Surrogate-model predictions

Compound, Theory, Remark, Result
Ce(111) bonded to PtSi(011), ML-r2SCAN+rVV10, "this method has passed no lab check, and failed one on pairs that react", interface separation energy 3.34 J m-2
FeAs₂(010) on a Cu₂CdGeTe₄(001) substrate, ML-r2SCAN+rVV10, -, work of separation per unit area 0.54 J m-2
Pt(111) on a Sb₂Te₂Se(0001) substrate, ML-r2SCAN+rVV10, this method failed a lab check: work of separation, work of separation per unit area 1.35 J m-2
ZrGe₂(021) on a ZnAl₂O₄(110) substrate, ML-r2SCAN+rVV10, this method failed a lab check: work of separation, work of separation per unit area 1.09 J m-2
Hf₃Ge₂(110) on an AlGaN₂(100) [wurtzite (11-20)] substrate, ML-r2SCAN+rVV10, this method failed a lab check: work of separation, work of separation per unit area 2.7 J m-2
YZn(110) on a FePt(100) substrate, ML-r2SCAN+rVV10, -, work of separation per unit area 3.59 J m-2
KSmS₂(10-14) on an AlO₂H(100) substrate, ML-r2SCAN+rVV10, -, work of separation per unit area 0.52 J m-2
P2/c GdTaO4(001) on Pnnm FeAs2(010), ML-r2SCAN+rVV10, -, work of separation per unit area 0.95 J m-2
TaSb₂(10-1) on a Co₂B(211) substrate, ML-r2SCAN+rVV10, -, work of separation per unit area 2.19 J m-2
MgWO₄(11-1) on a CdO(100) substrate, ML-r2SCAN+rVV10, -, work of separation per unit area 1.09 J m-2
CuPd(110) on RuB2(110) (ruthenium diboride structure), ML-r2SCAN+rVV10, "this method has passed no lab check, and failed one on pairs that react", interface separation energy 3.68 J m-2
Fm-3m BaF2(110) on P21/m PbTi3O7(100), ML-r2SCAN+rVV10, -, work of separation per unit area 0.45 J m-2
I41/amd Mo2N(001) on I4/mcm TlInTe2(110), ML-r2SCAN+rVV10, this method failed a lab check: work of separation, work of separation per unit area 1.72 J m-2
Be(0001) on a HfS₂(0001) substrate, ML-r2SCAN+rVV10, this method failed a lab check: work of separation, work of separation per unit area 0.36 J m-2
Ti₂C(100) on a UO₃(100) substrate, ML-r2SCAN+rVV10, this method failed a lab check: work of separation, work of separation per unit area 4.76 J m-2
ZrRh₃(111) on a tetragonal YSi₂(001) substrate, ML-r2SCAN+rVV10, -, work of separation per unit area 3.92 J m-2